Ni3RuSb3 (space group P21) | ML-r2SCAN | smallest intraband plasma frequency: 2.37 eV
Ba4CaGe5Sn (space group P-6m2) | ML-r2SCAN | smallest intraband plasma frequency: 1.10 eV
Te7In5 (space group C2/m) | ML-r2SCAN | smallest intraband plasma frequency: 0.97 eV
SrMg5Zn2 (space group Immm) | ML-r2SCAN | smallest intraband plasma frequency: 5.14 eV